Estimates for ideal, clean interfaces

crystal	method	remark	work of separation [J m-2]
Cmcm ZrSi2(001)/P6_3/mmc Ru(0001)	ML-predicted r2SCAN+rVV10	-	4.25
Au(111) bonded to B-terminated Mo2B(001)	ML-predicted r2SCAN+rVV10	this method has passed no lab check, and failed one on pairs that react	2.79
P-3m1 PtSe2(0001) on P213 CoSi(100)	ML-predicted r2SCAN+rVV10	-	1.21
Fm-3m Co(110)/Pm-3m ScF3(100)	ML-predicted r2SCAN+rVV10	this method failed a lab check: work of separation	0.45
P63/mmc ScTe(10-10) on Cmcm ZrTe5(010)	ML-predicted r2SCAN+rVV10	-	0.48
Fm-3m Co(100) on P4/mmm PdHg(110)	ML-predicted r2SCAN+rVV10	-	2.77
Fm-3m Ag(100)/Pm-3m TmMg(110)	ML-predicted r2SCAN+rVV10	-	2.36
TiAl(101) bonded to WO3(−101)	ML-predicted r2SCAN+rVV10	this method failed a lab check: a work of adhesion's change between two substrates	1.81
P6_3/mmc V2AlC(0001)/I4/mmm Rb2HgO2(101)	ML-predicted r2SCAN+rVV10	this method failed a lab check: work of separation	2.64
Pm-3m HoHg(110) on I4/mcm Nb5Si3(101)	ML-predicted r2SCAN+rVV10	-	2.85
Pm-3m ScAl3(100)/I4/mmm WSi2(001)	ML-predicted r2SCAN+rVV10	-	2.78
P4/mmm NbIr(100)/Fd-3m LaRu2(100)	ML-predicted r2SCAN+rVV10	-	4
P6/mmm SrPd5(10-10)/Pnma Ni3B(001)	ML-predicted r2SCAN+rVV10	-	4.39
P-6m2 MoP(10-10) on Pm-3n V3Si(100)	ML-predicted r2SCAN+rVV10	-	4.36
I-42m V3S(100) on P63/mcm Hf5Si3(10-10)	ML-predicted r2SCAN+rVV10	-	3.95
Pnma PdSi(101)/P-3m1 CaMg2Sb2(0001)	ML-predicted r2SCAN+rVV10	this method failed a lab check: work of separation	1.49